Surrogate-model predictions

{"compound": "alpha-quartz SiO2", "space_group": "P3221", "system": "N interstitial in the first coordination shell of a single Li interstitial", "method": "surrogate HSE06", "remark": "shallow levels aren't counted", "E(+2/+1) − E_VBM [eV]": 1.07}
{"compound": "zinc-blende CdTe", "system": "Sc on Cd's site next to interstitial F", "method": "ML-predicted HSE06", "stabilization energy of the pair in Sc_Cd(+1) + F_i(-1) → Sc_Cd–F_i(0) [eV]": 0.52}
{"compound": "SiGe, ordered as zinc blende (the real alloy is random)", "system": "interstitial O atom in the first coordination shell of a single C interstitial", "method": "estimated HSE06", "remark": "shallow levels aren't counted", "ε(+1/0) above the valence band maximum [eV]": 0.11}
{"compound": "α-Al2O3", "system": "complex of Si replacing an Al atom and an extra, interstitial Na atom", "method": "estimated HSE06", "binding energy (positive if they attract) (Si_Al(+1) + Na_i(+1) → Si_Al–Na_i(+2)) [eV]": -0.34}
{"compound": "cubic Y2O3", "space_group": "Ia-3", "system": "complex of As replacing an Y atom and a Na interstitial", "method": "estimated HSE06", "binding energy evaluated at mid-gap [eV]": 0.53}
{"compound": "GaN", "system": "interstitially diffusing Zr in the +2 charge state, wurtzite", "method": "ML-r2SCAN", "hopping barrier for long-range diffusion [eV]": 1.7}
{"compound": "4H-SiC", "space_group": "P63mc", "system": "Cu_i-N_i pair", "method": "ML-HSE06", "remark": "shallow levels aren't counted", "ε(+1/0) referenced to the valence band edge [eV]": 1.13}
{"compound": "beta-Ga2O3", "system": "Ca_Ga-V_Ga pair", "method": "ML-HSE06", "fixed-charge binding energy for Ca_Ga(-1) + v_Ga(+1) → Ca_Ga–v_Ga(0) [eV]": 0.91}